Predictions of a model fitted to DFT.

[ML-r2SCAN meta-GGA] (001)-oriented monoclinic C10H10Br4MnN2 surface (C2/c, #15), from the bulk band edges: IP = 5.4 eV
[ML-r2SCAN meta-GGA] (001)-oriented orthorhombic NaHgIn surface (Amm2, #38): E_ad of C using r²SCAN = 4.4 eV
[ML-r²SCAN+rVV10] Ta(110) on MoSi-ended Mo5Si3(110) (W5Si3 structure) (remark: this method failed a lab check): W_sep = 4.9 J m-2
[ML-RPBE] (10-10)-oriented hexagonal PrPdAl surface (P-62m, #189): energy of carbon adsorption with the revised Perdew–Burke–Ernzerhof (RPBE) functional = 2.2 eV
[ML-r2SCAN meta-GGA] ZnO(000-1)/ScAg interface: interfacial energy σ = -5.0 J m-2
[ML-HSE06 hybrid DFT] monoclinic CeSb7Te12 (C2/m, #12), O_Te defect (remark: further charges may be stable): transition level ε(-/0) measured from the VBM = 0.5 eV
[ML-r²SCAN+rVV10] YPtSb(110)/Zr3AlN(001) stack (remark: this method failed a lab check): W_sep = 2.5 J m-2
[an ML model of a dielectric-dependent hybrid with spin–orbit coupling] Sr0.5Pb0.5GeO3/K0.5Na0.5NbO3 on SrTiO3(001) (remark: this method failed a lab check): CBM of K0.5Na0.5NbO3 relative to Sr0.5Pb0.5GeO3 = 1.0 eV
[ML-r²SCAN with HSE06 band edges] CdSe(10-10)/ScNi2Ga interface (remark: this method failed a lab check): n-type Schottky barrier height = -0.4 eV
[ML-r2SCAN meta-GGA] monoclinic Na2Cr2USe6 (C2/m, #12): κ_L (avg., isotopically pure, 300 K, r2SCAN-BTE) = 2.3 W/(m K)
[ML-r²SCAN+rVV10] a-Hf18.1La8Ta7.4O66.6 (remark: a learned potential made the glass): material density = 8.3 g/cm^3
[ML-r²SCAN+rVV10] InP(110)/Mo2N(001) stack (remark: this method failed a lab check): W_sep = 1.9 J m-2
[ML-r²SCAN+rVV10] (011)-oriented monoclinic SnC6Si2H18Cl4 surface (P21/c, #14): surface energy per unit area = 0.1 J m-2
[ML-r²SCAN+U] monoclinic Ni2HfO4 (P21/c, #14) (remark: without LO-TO splitting): top zone-centre optical mode = 702 cm⁻¹
[ML-r2SCAN meta-GGA] Y2ZrTiGe2 (R-3m): predicted E_g = 0.0 eV
[ML-DFT (PBEsol)] ScCoC2 (P21): predicted E_g = 0.0 eV
[ML-r²SCAN+U+rVV10] (011)-oriented monoclinic dicalcium manganate surface (P21/c, #14): surface energy per unit area = 1.2 J m-2
[ML-r2SCAN meta-GGA] amorphous Ni53Co24Nb7Zr16 (remark: a learned potential made the glass; the modulus is about 15% above a fully relaxed glass's): modulus of elasticity in tension = 127 GPa
[ML-r2SCAN meta-GGA] monoclinic BaCuAlTe3 (C2/m, #12): electron effective mass m* = 0.4 m₀
[ML-r²SCAN+rVV10] Pa(101)/Ru(10-11) stack (remark: this method failed a lab check): W_sep = 5.3 J m-2
[ML-r²SCAN+rVV10] interface between Nb(110) and LiF(001) (remark: this method failed a lab check): W_sep = 0.3 J m-2
[ML-r2SCAN meta-GGA] ZrCoCuTi metallic glass (atomic ratio Zr:Co:Cu:Ti = 49:32:10:9) (remark: a learned potential made the glass; the modulus is about 15% above a fully relaxed glass's): modulus of elasticity in tension = 82 GPa
[ML-r²SCAN+rVV10] a-SiC4.412N0.471 (ρ = 2.851 g/cm³) (remark: a learned potential made the glass): modulus of elasticity in tension = 342 GPa
[ML-r²SCAN+U] (010)-oriented triclinic Cu8V7MoO32 surface (P1, #1): IP = 7.6 eV